* Ag1 O2 V1 (Pmmn): ML-r²SCAN+U G-modulus 48.9 GPa
* Ce3 O16 P4 (P1): ML-DFT-r2SCAN CBM effective mass 48 mₑ
* amorphous Zn81Al19 oxynitride with 25% N: ML-r²SCAN with HSE06's shift (remark: a learned potential made the glass; this method failed a lab check) estimated E_Tauc 2.34 eV
* non-crystalline Ga0.1Te0.4S0.5: ML-r²SCAN+rVV10 (remark: a learned potential made the glass) Young's modulus E 21.0 GPa
* Nb2 Pd5 V1 (Pbam): ML-DFT-r2SCAN intraband plasma frequency 2.87 eV
* amorphous Ge40Hf35Ni25 oxynitride with 31% N: ML-r²SCAN+rVV10 (remark: a learned potential made the glass) formation energy per atom -1.96 eV atom⁻¹
* CaAl4Tl2Cd2Se10 (Pm): ML-r²SCAN+rVV10 CBM effective mass 0.59 mₑ
* As3 O24 P9 Sb4 (Pc), (101) face, from the bulk band edges: ML-DFT-HSE06 valence band maximum below the vacuum level 7.17 eV
* Nb3 Ni4 Pt12 V4 W1 (C2/m): ML-DFT-r2SCAN intraband plasma frequency 2.41 eV
* film of Nb2O5(100) on HgI2(001): ML-r²SCAN+rVV10 (remark: this method failed a lab check) W_sep 0.27 J/m2
* Ca1 La2 Sn2 (P4/mbm): ML-DFT-r2SCAN G-modulus 33.5 GPa
* H1 In1 Se2 (Cc), indium–selenium anti-site defect pair, charge: 0: ML-r²SCAN+rVV10 close anti-site pair energy 3.89 eV
* O6 S1 Ti2 Tl6 (C2221): ML-DFT-r2SCAN G-modulus 9.4 GPa
* amorphous Al52Si48 oxynitride with 9% N: ML-DFT-r2SCAN (remark: a learned potential made the glass) static dielectric constant ε_0 6.43
* Ca1 Ge2 Pt2 (I4/mmm), (001) face: ML-DFT-r2SCAN electron work function 2.52 eV
* In1 Te1 Yb2 (Cmcm), neutral In vacancy (V_In), In-rich: ML-DFT-r2SCAN defect formation enthalpy ΔH_f 2.03 eV
* amorphous As35S11Ge11Se43: ML-r²SCAN+D3 (remark: a learned potential made the glass) formation energy per atom -0.07 eV atom⁻¹
* P213 RhSi(100) on P42/mnm MoO2(101), fit 3: ML-r²SCAN+rVV10 (remark: this method failed a lab check) W_sep 2.11 J/m2
* Ca1 Cu1 F4 (I41/a), at 300 K: ML-DFT-r2SCAN phonon thermal conductivity of the isotopically pure crystal 3.3 W m⁻¹ K⁻¹
* strontium selenite (SrSeO3) (P21/m), I substituting for O (I_O): ML-r²SCAN with HSE06 band edges (remark: further charges may be stable) trap level E_t − E_v (0/1+) 2.95 eV
* Cd1 F8 Pb1 Sr2 (I-42m): ML-DFT-r2SCAN (remark: without LO-TO splitting) maximum zone-center phonon frequency (no LO-TO splitting) 358 cm⁻¹
* CdLi3O3(OH)5·H2O (P-1): ML-r²SCAN+rVV10 effective mass of a hole (m*_h) 10.7 mₑ
* In2AlSb3 (I-4m2), Sb on Al's site: ML-DD-RSH-CAM (remark: further charges may be stable) trap level E_t − E_v (0/1+) 0.70 eV
* amorphous Nb95Si5 oxide: ML-r²SCAN with HSE06's shift (remark: a learned potential made the glass; this method failed a lab check) estimated E_Tauc 4.16 eV